Neural-network predictions for known or invented materials (not calculations)

We ran ML-r²SCAN on LaCoAg in Cmcm and found that its Drude plasma energy ħΩ_p is 2.5 eV.
We ran ML-r2SCAN+rVV10 on 2L-MgBi2Se4 (remark: this method failed a lab check) and found that its interlayer separation energy is 0.29 J/m2.
We ran ML-r2SCAN and r2SCAN+rVV10 on Sb2Te2Se in R3m and found that its static k value is 167.
We ran ML-r2SCAN+rVV10 on P63/mmc Ti(0001) on P4mm PbTiO3(100) (remark: this method failed a lab check) and found that its work of interfacial separation is 3.3 J/m2.
We ran ML-r2SCAN+rVV10 on a-P12Se53Te35 (remark: a learned potential made the glass) and found that its Young modulus is 16 GPa.
We ran ML-r²SCAN on the (010) facet of CaSc7Mo7N25 in P21/c (from the bulk band edges) and found that its ionization potential (IP) is 4.6 eV.
When K2Sr3O4 in R-3m is calculated with ML-r2SCAN+rVV10, the elastic shear modulus is 33 GPa.
When K4Rb2H3Se3F3 in I41/a is calculated with ML-G0W0 with spin-orbit coupling, the predicted band gap is 5.2 eV.
When a-Si0.72La0.28O1.495N0.243 is calculated with an ML model of a learned potential, the mass density ρm is 3.7 g/cc.
We ran ML-HSE06 on a Ca interstitial (Ca(i)) in SrCaGe in Pnma (remark: further charges may be stable) and found that its (+/0) charge transition level above the VBM is 0.9 eV.
When the (010) facet of KCa2OsO6 in P21/c is calculated with ML-r²SCAN, the surface formation energy is 0.7 J/m2.
We ran ML-r2SCAN+rVV10 on Cs2SiTe2Se in C2/m and found that its electron effective mass m* is 1.2 m_e.
When In0.1875Al0.1875Ga0.625N/AlxGa1−xN (x = 0.5625) on a (0001) ZnO substrate is calculated with ML-HSE06 + SOC (remark: this method failed a lab check), the conduction band step from In0.1875Al0.1875Ga0.625N to Al0.5625Ga0.4375N is 0.9 eV.
We ran ML-r²SCAN on the (010) facet of ZrScNb4B4Ru10 in Amm2 and found that its work function is 4.1 eV.
We ran ML-HSE06 on the (201) facet of FeGa2(AsO4)3 in C2 (from the bulk band edges) and found that its ionization potential (IP) is 9.6 eV.
When a neutral Ni vacancy in GaNi7 in P-43m (Ni-rich) is calculated with ML-r²SCAN, the energy of formation is 1.1 eV.
We ran ML-r²SCAN on Zn53Cu37Al10 amorphous alloy (remark: a learned potential made the glass) and found that its material density is 7.2 g/cc.
When Hf2ScInPd2Au10 in C2/m is calculated with ML-r²SCAN, the Drude plasma energy ħΩ_p is 3.8 eV.
We ran ML-HSE06 on Ti2RuO6 in P-421m and found that its ion-clamped dielectric constant is 7.2.
We ran ML-r2SCAN+rVV10 on Tl3Bi2ScTe6 in C2/m and found that its formation enthalpy is -0.6 eV per atom.
We ran ML-r²SCAN on SrCaLa10P12 in Cmmm and found that its elastic shear modulus is 39 GPa.
When a-Sr0.63Al0.19B0.18O0.116N0.713 is calculated with ML-r2SCAN+rVV10 (remark: a learned potential made the glass), the formation energy is -1.6 eV per atom.
When an O dopant on a P site (O(P)) in SiP2 in Pbam is calculated with ML-r2SCAN+rVV10 with HSE06 band edges (remark: further charges may be stable), the (0/-) charge transition level above the VBM is 1.5 eV.
When V2B3 in contact with Si (111), with interfacial B is calculated with ML-r²SCAN, the interfacial energy σ is 1.5 J/m2.
When VP2S7 in I212121 is calculated with ML-HSE06, the predicted band gap is 2.2 eV.
When amorphous 47.7Al2O3-38.5SiO2-6.2Sc2O3-7.7ZnO (mol%) is calculated with ML-r²SCAN (remark: a learned potential made the glass), the formation energy is -3.1 eV per atom.
When a GaN channel with an a-GaNbO4 dielectric is calculated with ML-r2SCAN with hybrid band edges (remark: a learned potential made the glass; this method failed a lab check), the conduction band offset (GaNbO4 relative to GaN) is 1.2 eV.
We ran ML-r2SCAN+rVV10 with HSE06 band edges on hexagonal ZnO (11-20) covered by hexagonal K3P (10-10), lattice match 2 and found that its valence band step from ZnO to K3P is 2.4 eV.
We ran ML-r2SCAN+rVV10 with HSE06 band edges on V (110) on top of Mg2SiO4 (100) and found that its n-type Schottky barrier height is 2.3 eV.
When a Sr dopant on an Ag site (Sr(Ag)) in Ag2ZnSnS4 in I-42m is calculated with ML-r2SCAN with HSE06 band edges (remark: further charges may be stable), the (+/0) charge transition level above the VBM is 1.3 eV.
When HgxCd1−xS (x = 0.625)/AlAs1−xPx (x = 0.625) on a (001) InP substrate is calculated with ML-HSE06 + SOC (remark: this method failed a lab check), the valence band step from AlAs0.375P0.625 to Hg0.625Cd0.375S is -0.4 eV.
We ran ML-r²SCAN on Mg5Ni3Sn15Rh2 in P42/mnm and found that its incompressibility is 73 GPa.